A fitted model's guesses for real and hypothetical materials:

ML-DFT (PBEsol) gives the (001) face of Ag8 Al4 Ca1 in I4/mmm, No. 139 a work function φ of 4.2 eV.